Machine-learning estimates, not calculations

- ZrNi3(0001) (P63/mmc)/LiGa(111) (Fd-3m): surrogate r²SCAN+rVV10 work of separation 1.84 J/m^2
- Pnma YF3(010) on I4/mmm Ca4As2O(001): surrogate r²SCAN+rVV10 work of separation 0.45 J/m^2
- AlN(0001)B (P63mc)/K3Bi(0001) (P63/mmc): surrogate r²SCAN+rVV10 work of separation 1.92 J/m^2
- W(111) (Pm-3n)/Ti8C5(0001) (R-3m): surrogate r²SCAN+rVV10 work of separation 5.3 J/m^2
- ScF3(110) (Pm-3m)/InGaAs2(100) (P-4m2) [zincblende (110)]: surrogate r²SCAN+rVV10 work of separation 0.68 J/m^2
- HoHg(110) (Pm-3m)/AlGaN2(010) (Pmc21) [wurtzite (10-10)]: surrogate r²SCAN+rVV10 (remark: this method failed a lab check: work of separation) work of separation 2.62 J/m^2
- Mg(0001) (P63/mmc)/NdScO3(001) (Pnma): surrogate r²SCAN+rVV10 (remark: this method failed a lab check: work of separation) work of separation 1.06 J/m^2
- film of La(001) on baryte-structured BaSO4(100): surrogate r²SCAN+rVV10 (remark: this method failed a lab check: a work of adhesion's change between two substrates) work of separation 0.92 J/m^2